Estimates, from a fitted model

Hint: Ho(InS2)3 has an ML-estimated fundamental band gap of 0.83 eV.
Hint: Ag3CdYRb2Te5 has an ML-estimated fundamental band gap of 1.41 eV.
Hint: LiMg3SbO6 has an ML-estimated fundamental band gap of 5.04 eV.
Hint: Sr2Ca0.65Mg0.35MoO6 has an ML-estimated fundamental band gap of 2.31 eV.
Hint: Ir2Er2S7 has an ML-estimated fundamental band gap of 1.31 eV.
Hint: GaCr3Na2O8 has an ML-estimated fundamental band gap of 1.01 eV.
Hint: NiO0.98F0.02 has an ML-estimated fundamental band gap of 3.90 eV.
Hint: Ge0.27TePb0.73 has an ML-estimated fundamental band gap of 0.62 eV.